Machine-learning estimates, not calculations

{"formula": "baddeleyite-type HfO2", "case": "N_i-Na_i complex", "xc": "surrogate HSE06", "remark": "shallow levels aren't counted", "+3/+2 transition level relative to the CBM (downward) [eV]": 3.89}
{"formula": "θ-Al2O3", "case": "Ti_Al substitution paired with a W_Al substitution", "xc": "surrogate HSE06", "remark": "shallow levels aren't counted", "E_C − ε(0/-1) [eV]": 1.02}